Within ML-r2SCAN and r2SCAN+rVV10, monoclinic Ga(OH)2Cl·2H2O (No. 15) is found to have a static dielectric constant κ of 5.25.

Within ML-r2SCAN+U, with HSE06's ε∞, monoclinic Ti3Fe2Te3O12 (No. 15) is found to have a static dielectric constant κ of 16.7.

triclinic Sr12Ti9Al2Ge5O43 (No. 2) was studied in ML-DFT-r2SCAN, where its static dielectric constant κ equals 65.1.

triclinic In2CrTeO8 (No. 1) was studied in ML-DFT-r2SCAN, where its static dielectric constant κ equals 17.1.

Gd3Au5Se12 (I-43m) was studied in ML-r2SCAN and HSE06, where its static dielectric constant κ equals 16.2.

Within ML-DFT-r2SCAN, monoclinic Ba6Bi2Al4O15 (No. 5) is found to have a static dielectric constant κ of 19.4.

orthorhombic dimagnesium silicate (No. 62) was studied in ML-DFT-r2SCAN, where its static dielectric constant κ equals 6.9.

Within ML-r2SCAN+U and HSE06, SrCoNbO5 (C2/c) is found to have a static dielectric constant κ of 46.8.

hexagonal ScKSe2 (No. 194) was studied in ML-DFT-r2SCAN, where its static dielectric constant κ equals 13.4.

Within ML-r2SCAN+U, with HSE06's ε∞, monoclinic NbMoO5 (No. 8) is found to have a static dielectric constant κ of 27.4.

GaTaF6 (R-3) was studied in ML-DFT-r2SCAN, where its static dielectric constant κ equals 14.2.

Within ML-DFT-HSE06, monoclinic SbON (No. 14) is found to have a static dielectric constant κ of 11.1.